two-layer ScBr3 | ML-r2SCAN+rVV10 (remark: this method failed a lab check) | work of separation: 0.179 J/m²
two-layer Bi3Se4 | ML-r2SCAN+rVV10 (remark: this method failed a lab check) | work of separation: 0.315 J/m²
two-layer IrP2 | ML-r2SCAN+rVV10 (remark: this method failed a lab check) | work of separation: 0.469 J/m²
bilayer FeOBr | ML-r2SCAN+rVV10 (remark: this method failed a lab check) | work of separation: 0.232 J/m²
two-layer MgGa2Te4 | ML-r2SCAN+rVV10 (remark: this method failed a lab check) | work of separation: 0.243 J/m²
bilayer TaOF3 | ML-r2SCAN+rVV10 (remark: this method failed a lab check) | work of separation: 0.387 J/m²
two-layer CdIn2Se4 | ML-r2SCAN+rVV10 (remark: this method failed a lab check) | work of separation: 0.307 J/m²
bilayer MnTa2F12 | ML-r2SCAN+rVV10 (remark: this method failed a lab check) | work of separation: 0.298 J/m²
bilayer CoI2 | ML-r2SCAN+rVV10 (remark: this method failed a lab check) | work of separation: 0.217 J/m²
two-layer GeBi2Se4 | ML-r2SCAN+rVV10 (remark: this method failed a lab check) | work of separation: 0.302 J/m²
two-layer CoPSe3 | ML-r2SCAN+rVV10 (remark: this method failed a lab check) | work of separation: 0.296 J/m²
two-layer ScI3 | ML-r2SCAN+rVV10 (remark: this method failed a lab check) | work of separation: 0.188 J/m²
HfNI homobilayer (parent space group 59) | ML-r2SCAN+rVV10 (remark: this method failed a lab check) | work of separation: 0.277 J/m²
two-layer LuSBr | ML-r2SCAN+rVV10 (remark: this method failed a lab check) | work of separation: 0.220 J/m²
bilayer YRbP2Se6 | ML-r2SCAN+rVV10 (remark: this method failed a lab check) | work of separation: 0.231 J/m²
two-layer AgSe2Br | ML-r2SCAN+rVV10 (remark: this method failed a lab check) | work of separation: 0.287 J/m²